Estimates for ideal, clean interfaces

Task: estimate the ML-r2SCAN+rVV10 result for Pa-3 CuS2(110) on an I-43d Y2C3(110) substrate.
Answer: work of separation 3.2 J/m²

Q: What does ML-r2SCAN+rVV10 give for the ZrSi(210)–Nb(110) interface (remark: this method has passed no lab check, and failed one on pairs that react)?
A: The work of separation is 3.6 J/m².

Q: What does ML-r2SCAN+rVV10 give for P6_3/mcm Ta5N6(0001) on a P6_3mc AlN(10-10) substrate (remark: this method failed a lab check: work of separation)?
A: The work of separation is 2.5 J/m².

Task: estimate the ML-r2SCAN+rVV10 result for Im-3m W(110) on a R-3 MgTiO3(01-12) substrate (remark: this method failed a lab check: work of separation).
Answer: work of separation 2 J/m²

Task: estimate the ML-r2SCAN+rVV10 result for I4/mmm Pa(110) on Pm-3m SrMg(111).
Answer: work of separation 1.9 J/m²

Task: estimate the ML-r2SCAN+rVV10 result for P4/mbm Nb3Si2(100) on P63/m Nb3S4(10-10).
Answer: work of separation 3 J/m²

Task: estimate the ML-r2SCAN+rVV10 result for Pm-3m YMg(110) on a C2/c Ta6S(10-1) substrate.
Answer: work of separation 2.7 J/m²

Q: What does ML-r2SCAN+rVV10 give for P2_13 PdGa(110) on a Pa-3 PdAs2(110) substrate?
A: The work of separation is 2.1 J/m².

Task: estimate the ML-r2SCAN+rVV10 result for P63/mmc Dy(0001) on P212121 BaSiO3(001) (remark: this method failed a lab check: work of separation).
Answer: work of separation 1.1 J/m²

Q: What does ML-r2SCAN+rVV10 give for Fm-3m RbBr(100) on a P4/mmm K2PtCl4(001) substrate?
A: The work of separation is 0.2 J/m².

Task: estimate the ML-r2SCAN+rVV10 result for P4/nmm BaHBr(001) on a Fm-3m MgO(100) substrate.
Answer: work of separation 0.3 J/m²

Q: What does ML-r2SCAN+rVV10 give for P-31m BaSb2O6(11-20) on Cmc21 Mg2PN3(100)?
A: The work of separation is 1.4 J/m².

Q: What does ML-r2SCAN+rVV10 give for P-4m2 Ga2AsP(100) [zincblende (110)] on a R-3 CaPtF6(01-12) substrate?
A: The work of separation is 0.7 J/m².

Q: What does ML-r2SCAN+rVV10 give for the Sc2O3(110)–Ce(001) interface (remark: this method failed a lab check: a work of adhesion's change between two substrates)?
A: The work of separation is 1.4 J/m².

Q: What does ML-r2SCAN+rVV10 give for P4_2/nmc Nb4O5(201) on a P2_1/c Ag2SiS3(10-1) substrate (remark: this method failed a lab check: work of separation)?
A: The work of separation is 1 J/m².

Q: What does ML-r2SCAN+rVV10 give for P63/mmc AuSn(10-10) on P-6m2 WN(10-10)?
A: The work of separation is 0.9 J/m².

Task: estimate the ML-r2SCAN+rVV10 result for I-42d AgGaSe2(101) on an I-42d CdSnP2(101) substrate.
Answer: work of separation 0.8 J/m²

Task: estimate the ML-r2SCAN+rVV10 result for I4/m Ti4O5(100) on an I4_1md NbP(001) substrate.
Answer: work of separation 3.5 J/m²

Task: estimate the ML-r2SCAN+rVV10 result for the LaAlO3(10−10)–Ca(001) interface (remark: this method failed a lab check: a work of adhesion's change between two substrates).
Answer: work of separation 1.1 J/m²

Task: estimate the ML-r2SCAN+rVV10 result for F-43m GaSb(100) on a P2_12_12_1 As2O5(100) substrate.
Answer: work of separation 2.2 J/m²

Task: estimate the ML-r2SCAN+rVV10 result for R-3 BaSnF6(01-12) on an I4/mmm Sr4P2O(001) substrate.
Answer: work of separation 0.8 J/m²

Task: estimate the ML-r2SCAN+rVV10 result for P6_3/mmc Er(0001) on an Im-3m Na(110) substrate.
Answer: work of separation 1 J/m²

Q: What does ML-r2SCAN+rVV10 give for Fd-3m NdMg2(111) on an I4_1/a CaMoO4(101) substrate (remark: this method failed a lab check: work of separation)?
A: The work of separation is 1.3 J/m².

Q: What does ML-r2SCAN+rVV10 give for F-43m YNiSb(110) on a P2_1/c Sr2B2O5(001) substrate?
A: The work of separation is 1 J/m².